These calculated values have been blurred a little, so none is exact.

Method: approximate HSE06; property: association energy (neutral pair from neutral constituents, isolated defects minus complex); structure: calcium replacing gallium paired with indium replacing gallium (Ca_Ga–In_Ga) in GaN; value: 0.03 eV.
Approximate HSE06 predicts the association energy (neutral pair from neutral constituents, isolated defects minus complex) for Sc on Si's site next to interstitial C in 4H-SiC (P63mc) to be 2.56 eV.
The approximate HSE06 result for the association energy (neutral pair from neutral constituents, isolated defects minus complex) of nitrogen replacing oxygen paired with titanium replacing gallium (N_O–Ti_Ga) in beta-Ga2O3 is 2.2 eV.
Using approximate HSE06, we find that the association energy (neutral pair from neutral constituents, isolated defects minus complex) for aluminum replacing hafnium paired with tin replacing hafnium (Al_Hf–Sn_Hf) in monoclinic HfO2 (P2_1/c) is about -0.01 eV.
The approximate HSE06 number for the association energy (neutral pair from neutral constituents, isolated defects minus complex) of beryllium replacing gallium paired with beryllium replacing gallium (Be_Ga–Be_Ga) in GaN is 1.01 eV.
If you need the association energy (neutral pair from neutral constituents, isolated defects minus complex) for chlorine replacing oxygen paired with lithium replacing gallium (Cl_O–Li_Ga) in β-Ga2O3 (C2/m), approximate HSE06 gives 4.9 eV.
The approximate HSE06 value of the association energy (neutral pair from neutral constituents, isolated defects minus complex) for interstitial hydrogen paired with interstitial hydrogen (H_i–H_i) in monoclinic ZrO2 is 2.58 eV.
We report the approximate HSE06 association energy (neutral pair from neutral constituents, isolated defects minus complex) for tantalum replacing hafnium paired with a vacancy on the oxygen sublattice (Ta_Hf–V_O) in ordered Hf0.5Zr0.5O2 (Pc, alloy in an ordered configuration) as about 0.27 eV.
Question: For nitrogen on a lattice site paired with tellurium on a lattice site (N_Si–Te_Si) in Si, what is the association energy (neutral pair from neutral constituents, isolated defects minus complex) in approximate HSE06? Answer: about 2.2 eV.
